1. SnHfCS (space group P63mc): ML-r²SCAN avg. Im ε_inter for λ from 800 to 2500 nm 11.4
2. Y6InCu12 (space group P3): ML-r²SCAN avg. Im ε_inter for λ from 800 to 2500 nm 51.3
3. Hf3Mg2NbPt2Rh6 (space group P42/mnm): ML-r²SCAN avg. Im ε_inter for λ from 800 to 2500 nm 37.9
4. BaPt3As (space group P4/nmm): ML-r²SCAN avg. Im ε_inter for λ from 800 to 2500 nm 23.2
5. Ca7La2In5Ni2Sb6 (space group Immm): ML-r²SCAN avg. Im ε_inter for λ from 800 to 2500 nm 13.7
6. Ga3Cd5 (space group I4/mcm): ML-r²SCAN avg. Im ε_inter for λ from 800 to 2500 nm 90.3
7. Ag6AuCu (space group P4/mmm): ML-r²SCAN avg. Im ε_inter for λ from 800 to 2500 nm 12.6
8. Cu4MnTe4 (space group I-42m): ML-r2SCAN+rVV10 avg. Im ε_inter for λ from 800 to 2500 nm 11.1
9. ClTe2 (space group Cmcm): ML-r2SCAN+rVV10 avg. Im ε_inter for λ from 800 to 2500 nm 9.1
10. Y4AlPtSi2 (space group P-6m2): ML-r²SCAN avg. Im ε_inter for λ from 800 to 2500 nm 28.3
11. Ca3Ga2Ag12Bi6Au28 (space group P3m1): ML-r²SCAN avg. Im ε_inter for λ from 800 to 2500 nm 57.7
12. Li2Zn3Ga (space group R-3m): ML-r²SCAN avg. Im ε_inter for λ from 800 to 2500 nm 44.1